## AlGaSb2(110) contacted by OsO2
ML-r2SCAN meta-GGA results
interfacial energy per unit area (γ_int): -3.77 J m⁻²

## Ge(001) contacted by PtSn
ML-r2SCAN with HSE06 band edges results
remark: this method failed a lab check
n-type Schottky barrier height: 0.68 eV

## amorphous Si13Sb21Te49As17
an ML model of a learned potential results
mass density: 5.20 g/cm^3

## Fe(110) on top of W2C(111)
ML-r2SCAN+rVV10 results
remark: this method failed a lab check
ideal work of separation: 4.03 J m⁻²

## Y4Sb2P (#166)
ML-r2SCAN meta-GGA results
B0: 65 GPa

## CaYMgInCu20 (R3m), (0001) surface
ML-r2SCAN meta-GGA results
surface energy γ: 1.30 J m⁻²

## InAc2F9 (#150), T/K = 300
ML-r2SCAN meta-GGA results
isotope-pure lattice thermal conductivity (LTC): 1.61 W/m-K

## Fe2O3 (Pc), O vacancy
ML-HSE06 hybrid DFT results
remark: further charges may be stable
(+1/0) defect level above the top of the valence band: 2.22 eV

## K3SbO3 (#217), sulfur replacing oxygen (S_O)
ML-r2SCAN with HSE06 band edges results
remark: further charges may be stable
(+1/0) defect level above the top of the valence band: 0.66 eV

## a-Zr0.9Sm0.1O1.95 on GaN
ML-r2SCAN with hybrid band edges results
remark: a learned potential made the glass; this method failed a lab check; 4f levels left out
CBO (Zr0.9Sm0.1O1.95 − GaN): 1.34 eV

## Sr2Mg3O5 (P-3m1)
ML-r2SCAN0 results
electronic part of the relative permittivity (εel): 3.11

## MnScTiO5 (Pnma)
ML-r2SCAN+U and HSE06 results
static εr: 19.4

## ordered CaTe0.25S0.75 (#221), T/K = 300
ML-r2SCAN+rVV10 results
isotope-pure lattice thermal conductivity (LTC): 7.4 W/m-K

## a-Si0.91Mg0.09O1.61N0.2
ML-r2SCAN meta-GGA results
remark: a learned potential made the glass
predicted gap with tail states: 4.11 eV

## In2Ti2O7 (#12), (110) surface plane
ML-r2SCAN meta-GGA results
IP: 7.54 eV

## Gd3Co5O12 (Ia-3d), Co and Gd on each other's sites, charge: 0
ML-r2SCAN meta-GGA results
defect formation energy E_form of a closely spaced antisite pair: 2.88 eV

## Hf4Se3 (#139)
ML-r2SCAN+rVV10 results
predicted bandgap: 0.00 eV

## Ti2FePdNi2Al2 (#115)
ML-r2SCAN meta-GGA results
formation enthalpy: -0.57 eV per atom

## Rb2VS5 (#11)
ML-r2SCAN+U results
B0: 15.8 GPa

## Ti4Zn7In (#225), (210) surface plane
ML-r2SCAN meta-GGA results
work function: 4.15 eV

## Tm4Nb3N9O36 (P21/c)
ML-r2SCAN+rVV10 results
remark: 4f levels left out
predicted bandgap: 3.58 eV

## Sr4GeSiS8 (#26)
ML-r2SCAN meta-GGA results
high-frequency dielectric constant ε∞ (r2SCAN): 4.70

## ML BiOI on a ZrSiS electrode
ML-r2SCAN+rVV10 with HSE06 band edges results
remark: this method failed a lab check
n-type Schottky barrier height: 0.03 eV

## a-B23Si77 (1.947 g/cc)
ML-r2SCAN meta-GGA results
remark: a learned potential made the glass
static relative permittivity: 16.6